{"compound": "K4AgBr5", "space_group": "I4", "system": "(100) surface", "method": "ML-r²SCAN+rVV10", "surface energy γ [J m-2]": 0.25}
{"compound": "Sc2OCl", "space_group": "I4_1/amd", "system": "(100) surface", "method": "ML-PBEsol", "surface energy γ [J m-2]": 0.58}
{"compound": "Y3V5Cr5Ge3", "space_group": "Pmmn", "system": "(010) surface", "method": "ML-r²SCAN", "surface energy γ [J m-2]": 1.52}
{"compound": "KY3O4F2", "space_group": "P-3m1", "system": "(0001) surface", "method": "ML-r²SCAN+rVV10", "surface energy γ [J m-2]": 0.48}
{"compound": "Ti2VSn", "space_group": "Pmmm", "system": "(021) surface", "method": "ML-r²SCAN+rVV10", "surface energy γ [J m-2]": 1.98}
{"compound": "Ho2HgO4", "space_group": "C2/m", "system": "(201) surface", "method": "ML-r²SCAN", "surface energy γ [J m-2]": 0.77}
{"compound": "Cu2TaRh4", "space_group": "I-42m", "system": "(110) surface", "method": "ML-r²SCAN+D4", "surface energy γ [J m-2]": 2.47}
{"compound": "AlTi4N5", "space_group": "P3m1", "system": "(10-10) surface", "method": "ML-r²SCAN", "surface energy γ [J m-2]": 1.95}